Estimated by a model fitted to DFT

| crystal | theory | remark | work of separation [J/m²] |
|---|---|---|---|
| L12 HfIr3(100)/TaN(10-11) [P-6m2] interface | estimated r2SCAN+rVV10 | - | 5.4 |
| bcc Ta(110)/cubic CsCl(110) interface | estimated r2SCAN+rVV10 | this method failed a lab check: work of separation | 0.5 |
| Fm-3m Ag(100) on R-3m KDyS2(10-14) | estimated r2SCAN+rVV10 | this method failed a lab check: work of separation | 0.8 |
| I4/mmm Pa(101) on P4/nmm TaMoN(001) | estimated r2SCAN+rVV10 | - | 3.5 |
| Sr(111) on NbN(001) (rock salt structure) | estimated r2SCAN+rVV10 | this method has passed no lab check, and failed one on pairs that react | 1.2 |
| rhombohedral InF3(01-12)/orthorhombic Bi2SiO5(100) interface | estimated r2SCAN+rVV10 | - | 1.6 |
| tetragonal Ti4O5(001)/cubic LaCd(111) interface | estimated r2SCAN+rVV10 | - | 1.7 |
| cubic PbS(100)/spinel ZnRh2O4(100) interface | estimated r2SCAN+rVV10 | - | 1.4 |
| Au(001) on a B-ended W2B(001) substrate | estimated r2SCAN+rVV10 | this method has passed no lab check, and failed one on pairs that react | 2.7 |
| orthorhombic CoGe2(110)/rhombohedral AgScO2(11-20) interface | estimated r2SCAN+rVV10 | this method failed a lab check: work of separation | 1.2 |
| hexagonal WB2(10-12)/bcc Cs(111) interface | estimated r2SCAN+rVV10 | - | 1 |
| Pm-3m NiAl(110) on Fm-3m La(110) | estimated r2SCAN+rVV10 | - | 2.3 |
| P42/mnm Ti2N(210) on Fm-3m Rh(100) | estimated r2SCAN+rVV10 | - | 5.3 |
| Ce(001) on Ta-ended Ta2N(0001) (ε-Fe2N structure) | estimated r2SCAN+rVV10 | this method has passed no lab check, and failed one on pairs that react | 3.5 |
| orthorhombic LaAsTe(001)/hexagonal Sr3GaN3(0001) interface | estimated r2SCAN+rVV10 | - | 1.1 |
| I4/mmm NbGa3(112) on Pm-3m TiRe(110) | estimated r2SCAN+rVV10 | - | 4.5 |
| P4/nmm TaMoN(001) on R32 Ni3Se2(10-11) | estimated r2SCAN+rVV10 | - | 1.5 |
| R-3m LiCoO2(0001) on Fm-3m Rb2O(111) | estimated r2SCAN+rVV10 | - | 1.1 |
| hexagonal ScTe(10-11)/CrB-type NiB(010) interface | estimated r2SCAN+rVV10 | - | 2.3 |
| hexagonal NdGa2(10-12)/ferroelectric orthorhombic ZrO2(110) interface | estimated r2SCAN+rVV10 | this method failed a lab check: work of separation | 1.8 |
| 1T-PdTe2(0001)/cubic BAs(110) interface | estimated r2SCAN+rVV10 | this method failed a lab check: work of separation | 0.6 |
| Pnma MoGe2(001) on Cmce LaOS(201) | estimated r2SCAN+rVV10 | this method failed a lab check: work of separation | 1.5 |
| cubic V3Si(110)/orthorhombic CoB(210) interface | estimated r2SCAN+rVV10 | - | 5.1 |
| trirutile ZnSb2O6(100)/PbFCl-type BaHBr(001) interface | estimated r2SCAN+rVV10 | - | 0.7 |